{"formula": "GeAlOxNy glass (Ge:Al = 76:24, O:N = 70:30)", "xc": "ML-hybrid DFT (HSE06)", "remark": "a learned potential made the glass", "estimated Eg including tail states [eV]": 3.7}
{"formula": "P4/mbm V3B2(100) on R3c LiNbO3(11-20)", "xc": "ML-r²SCAN+rVV10", "remark": "this method failed a lab check", "W_sep [J/m²]": 3.0}
{"formula": "S61Sb20Se19 glass", "xc": "ML-r²SCAN+D3", "remark": "a learned potential made the glass", "estimated bandgap without tail states [eV]": 1.4}
{"formula": "monoclinic K6Rb4Hf5As10O40", "sg": "P21", "xc": "ML-DFT (r2SCAN)", "elastic shear modulus [GPa]": 28}
{"formula": "1L SnSe2 in contact with Ru(11-20)", "xc": "ML-r²SCAN+rVV10", "unrelaxed work of separation W_sep [J/m²]": 6.4}
{"formula": "Ga5Se72Si4Te19 glass", "xc": "ML-r²SCAN+D3", "remark": "a learned potential made the glass", "formation energy per atom (ΔEf) [eV per atom]": 0.0}
{"formula": "triclinic Mn3Al7O13I", "sg": "P1", "xc": "ML-r²SCAN+U and HSE06", "high-frequency dielectric constant": 3.2}
{"formula": "tetragonal CrPt (100)", "sg": "P4/nmm", "xc": "ML-DFT (r2SCAN)", "WF [eV]": 4.2}
{"formula": "monoclinic La5Ru2", "sg": "C2/c", "xc": "ML-DFT (r2SCAN)", "room-temperature resistivity [μΩ cm]": 296}
{"formula": "YMgAlCo", "sg": "P63/m", "xc": "ML-DFT (r2SCAN)", "Drude plasma frequency [eV]": 2.0}
{"formula": "Pd(111) on Al2SiO5(001) (andalusite structure)", "xc": "ML-r²SCAN+rVV10 with HSE06 band edges", "ΦBn [eV]": 4.2}
{"formula": "orthorhombic Ho3GaO6 (010)", "sg": "Cmc21", "case": "from the bulk band edges", "xc": "ML-hybrid DFT (HSE06)", "remark": "4f levels left out", "ionisation energy [eV]": 7.9}
{"formula": "monoclinic CdNi3P2", "sg": "C2/m", "xc": "ML-r²SCAN, quasi-harmonic to first order", "r²SCAN orientation-averaged coefficient of linear thermal expansion at 300 K [ppm/°C]": 14}
{"formula": "crystalline Cd/HfO2 interface, interfacial oxygen 2 nm⁻²", "xc": "ML-DFT (r2SCAN)", "remark": "a learned potential made the glass; this method failed a lab check", "effective workfunction Φ_eff [eV]": 4.8}
{"formula": "cubic HfIr3(110)/trigonal CaMg2Sb2(0001) interface", "xc": "ML-r²SCAN+rVV10 with HSE06 band edges", "remark": "this method failed a lab check", "ΦBn [eV]": 0.6}
{"formula": "hexagonal zinc sulfide (10-10)", "sg": "P63mc", "case": "from the bulk band edges", "xc": "ML-hybrid DFT (HSE06)", "ionisation energy [eV]": 6.9}
{"formula": "tetragonal InAlS2", "sg": "I4/mcm", "case": "neutral sulfur vacancy defect (Vac_S), S-rich conditions", "xc": "ML-hybrid DFT (HSE06)", "formation energy [eV]": 2.9}
{"formula": "tetragonal NiSb2PbF14", "sg": "I4/mmm", "xc": "ML-r²SCAN+rVV10", "bulk elastic modulus [GPa]": 45}
{"formula": "Mg0.54Si0.37Sc0.09O1.415 glass", "xc": "ML-DFT (r2SCAN)", "remark": "a learned potential made the glass", "formation energy per atom (ΔEf) [eV per atom]": -3.0}
{"formula": "tetragonal Mg2SnSiSb4", "sg": "I-4", "case": "zinc at the silicon position (Zn_Si), in the growth limit that most favours this defect", "xc": "ML-r²SCAN+rVV10 with HSE06 band edges", "remark": "further charges may be stable", "formation energy for EF in the middle of the band gap [eV]": 0.7}
{"formula": "orthorhombic Ca2Pd2Zn", "sg": "Immm", "xc": "ML-DFT (r2SCAN)", "enthalpy of formation [eV per atom]": -0.7}
{"formula": "trigonal Sc7Fe8O3", "sg": "P-3m1", "xc": "ML-DFT (r2SCAN)", "enthalpy of formation [eV per atom]": -1.1}
{"formula": "monoclinic K2Sr3Br8", "sg": "Cm", "xc": "ML-hybrid DFT (HSE06)", "estimated bandgap [eV]": 5.6}
{"formula": "triclinic Ra3Sn6H6S2O18", "sg": "P1", "xc": "ML-r²SCAN+rVV10", "mh [m_e]": 2.7}